Pa-3 SrN2O6(100) on P42/mnm GeO2(110)
functional: ML-r²SCAN+rVV10 with HSE06 band edges
valence offset (film less substrate): -1.00 eV

CaF2 (111) [Fm-3m] on Ca2PI (0001) [R-3m]
functional: ML-r²SCAN+rVV10 with HSE06 band edges
valence offset (film less substrate): -4.15 eV

GeSb2Te4 (0001) [R-3m] on C (110) [Fd-3m]
functional: ML-r²SCAN+rVV10 with HSE06 band edges
valence offset (film less substrate): 1.40 eV

SrZnO2 (001) [Pnma] on RbYS2 (11-20) [R-3m]
functional: ML-r²SCAN+rVV10 with HSE06 band edges
valence offset (film less substrate): -0.98 eV

Cmcm AgCuS(010) on Pnma Ca2GeO4(100)
functional: ML-r²SCAN+rVV10 with HSE06 band edges
valence offset (film less substrate): 1.06 eV

Ta2O5 (100) [C2/c] on CuBSe2 (101) [I-42d], lattice match 2
functional: ML-r²SCAN+rVV10 with HSE06 band edges
valence offset (film less substrate): -3.65 eV

F-43m GaAs(111)B on Pnma GeSe(001)
functional: ML-r²SCAN+rVV10 with HSE06 band edges
valence offset (film less substrate): 0.23 eV

P-3m1 Er2O2Se(0001) on Fd-3m Ge(110), fit 2
functional: ML-r²SCAN+rVV10 with HSE06 band edges
remark: 4f levels left out
valence offset (film less substrate): -1.36 eV

Ca2Ta2O7 (110) [Fd-3m] on SrZrO3 (110) [Pm-3m]
functional: ML-r²SCAN+rVV10 with HSE06 band edges
valence offset (film less substrate): 0.93 eV

V2O5 (001) [P2_1/m] on Ga2O3 (100) [C2/m]
functional: ML-r²SCAN+rVV10 with HSE06 band edges
valence offset (film less substrate): -1.71 eV

DyCl3 (021) [Cmcm] on ZnO (10-10) [P6_3mc], lattice match 2
functional: ML-r²SCAN+rVV10 with HSE06 band edges
remark: 4f levels left out
valence offset (film less substrate): -0.73 eV

Si (100) [Fd-3m] on HgCdTe2 (112) [P-4m2] [zincblende (110)]
functional: ML-r²SCAN+rVV10 with HSE06 band edges
valence offset (film less substrate): 0.22 eV

GeTe (11-20) [R3m] on La4O4Se3 (110) [Amm2]
functional: ML-r²SCAN+rVV10 with HSE06 band edges
valence offset (film less substrate): 1.35 eV

SiO2 (100) [P4_12_12] on CaCrO4 (101) [I4_1/amd]
functional: ML-r²SCAN+rVV10 with HSE06 band edges
valence offset (film less substrate): -0.04 eV

Bi2TeO6 (110) [Cmce] on RbHgF3 (100) [Pm-3m]
functional: ML-r²SCAN+rVV10 with HSE06 band edges
valence offset (film less substrate): -0.24 eV

Cu2CdSiS4 (110) [Pmn2_1] on HfGeO4 (112) [I4_1/a]
functional: ML-r²SCAN+rVV10 with HSE06 band edges
valence offset (film less substrate): 2.84 eV